Estimates for ideal, clean interfaces

1. Co2AlSi2(01-11) (P-3m1) with a Cr3Si(110) (Pm-3n) overlayer: ML-predicted r2SCAN+rVV10 work per unit area to separate the interface into two free surfaces 4.83 J/m2
2. TiRe(110) (Pm-3m) with a Ti9Se2(010) (Pbam) overlayer: ML-predicted r2SCAN+rVV10 work per unit area to separate the interface into two free surfaces 3.52 J/m2
3. CaMoO4(001) (I41/a) with an Ir3Si(001) (I4/mcm) overlayer: ML-predicted r2SCAN+rVV10 (remark: this method failed a lab check: work of separation) work per unit area to separate the interface into two free surfaces 1.22 J/m2
4. Zr3Te(110) (I-4) with a LaMg(110) (Pm-3m) overlayer: ML-predicted r2SCAN+rVV10 work per unit area to separate the interface into two free surfaces 2.37 J/m2
5. TiGa3(112) (I4/mmm) with a HfN(100) (Fm-3m) overlayer: ML-predicted r2SCAN+rVV10 work per unit area to separate the interface into two free surfaces 2.02 J/m2
6. La(001) on HfSi(111) (FeB structure): ML-predicted r2SCAN+rVV10 (remark: this method has passed no lab check, and failed one on pairs that react) reversible work per unit area to separate the interface into two free surfaces 2.35 J/m2
7. Mo2B(211) (I4/mcm) with a Ru(10-10) (P63/mmc) overlayer: ML-predicted r2SCAN+rVV10 work per unit area to separate the interface into two free surfaces 5.7 J/m2
8. Cu3VS4(110) (P-43m) with a Cs2S3(010) (Cmc21) overlayer: ML-predicted r2SCAN+rVV10 work per unit area to separate the interface into two free surfaces 0.6 J/m2
9. P6/mmm YGa2(10-11) on Fm-3m Li2Te(111): ML-predicted r2SCAN+rVV10 (remark: this method failed a lab check: work of separation) work per unit area to separate the interface into two free surfaces 0.73 J/m2
10. Ti3AlN(110) (Pm-3m) with a V3B2(100) (P4/mbm) overlayer: ML-predicted r2SCAN+rVV10 work per unit area to separate the interface into two free surfaces 5.02 J/m2
11. ZrSi(010) (Cmcm) with a Sm(0001) (P63/mmc) overlayer: ML-predicted r2SCAN+rVV10 work per unit area to separate the interface into two free surfaces 2.64 J/m2
12. KInTe2(100) (I4/mcm) with a TaSi2(0001) (P6422) overlayer: ML-predicted r2SCAN+rVV10 (remark: this method failed a lab check: work of separation) work per unit area to separate the interface into two free surfaces 1.2 J/m2